A fitted model's guesses for real and hypothetical materials (not calculations):

Crystal & Space group & System & Method & Remark & Result \\
\hline
Zr2RuO & P-6m2 & - & ML-DFT (r2SCAN) & - & estimated energy gap 0.0 eV \\
Cd(0001)–N-terminated TaN(0001) (tungsten carbide structure) interface & - & - & ML-r2SCAN+rVV10 & this method failed a lab check & work of separation (WoS) 1.7 J/m2 \\
AgSbF6(100)/GeAsSe(001) heterojunction & - & - & ML-r2SCAN+rVV10 with HSE06 band edges & - & VBM of AgSbF6 relative to GeAsSe -1.5 eV \\
Ca4TaNbO9 & #2 & interstitial Ca (Ca(i)) diffusion, ion charge: 2, path: the easiest & ML-HSE06 on a learned potential's paths & - & migration barrier Em 0.6 eV \\
amorphous Al–Ge–Si–B–O (26 at.% Al, 5 at.% Ge, 4.2 at.% Si, 3.1 at.% B and 61.8 at.% O) & - & - & ML-r2SCAN+rVV10 & a learned potential made the glass & formation energy relative to the pure elements -2.9 eV/atom \\
Si14H10FNOSe & #2 & - & ML-r2SCAN+rVV10 & - & hole mass 2.1 m0 \\
TiSnO4 & C2/m & - & ML-r2SCANh & without LO-TO splitting & top zone-centre optical mode 822 cm⁻¹ \\
Li3PrV3Ni18Sb5 & #164 & - & ML-DFT (r2SCAN) & 4f levels left out & estimated energy gap 0.0 eV \\
PbTi0.25Zr0.75O3–SrTi0.25Zr0.75O3 heterointerface (substrate: BaSn0.5Ge0.5O3(001)) & - & - & an ML model of a dielectric-dependent hybrid + spin-orbit coupling & this method failed a lab check & VBM of PbZr0.75Ti0.25O3 relative to SrZr0.75Ti0.25O3 1.2 eV \\
AgLaSiS4 & P21/m & - & ML-hybrid DFT (HSE06) & - & electronic dielectric constant 5.6 \\
ZnSe(110)/CoCr2O4(110) heterojunction & - & - & ML-r2SCAN+rVV10 with HSE06 band edges & - & VBM of ZnSe relative to CoCr2O4 0.7 eV \\
CaIn2ZrO6 & #146 & - & ML-DFT (r2SCAN) & - & hole mass 5 m0 \\
C6H5N3(100) slab & #11 & from the bulk band edges & ML-hybrid DFT (HSE06) & - & ionization energy 6.1 eV \\
6H-SiC(0001) covered by ScSe & - & - & ML-DFT (r2SCAN) & - & interfacial energy γ 1.4 J/m2 \\
Hg3ZnSe4(101) slab & #121 & - & ML-DFT (r2SCAN) & - & E_surf 0.3 J/m2 \\
Ba4Pt2HfTiO12 & #186 & - & ML-r2SCAN+rVV10 & - & effective mass of electrons 3 m0 \\